Estimated by a model fitted to DFT

Substitutional Sn on the Hf site next to the Ti-on-Hf substitution in polar orthorhombic HfO2 was studied in estimated HSE06, where its reaction energy gain for Sn_Hf(-2) + Ti_Hf(-2) → Sn_Hf–Ti_Hf(-4) equals -0.31 eV.
Within ML-predicted HSE06, Sn at an Al site paired with an O interstitial in corundum (Al2O3) is found to have an energy gain upon Sn_Al(-1) + O_i(-2) → Sn_Al–O_i(-3) of 0.12 eV.
Ag on Ga's site next to Hf on Zn's site in crystalline InGaZnO4, with Ga and Zn ordered in rows was studied in ML-predicted HSE06, where its binding energy with the Fermi level at the valence band's top equals -0.23 eV.
Within ML-HSE06, the Na_Mg-Sn_Mg pair in periclase (MgO) is found to have a binding energy with pair and constituents neutral of 4.65 eV.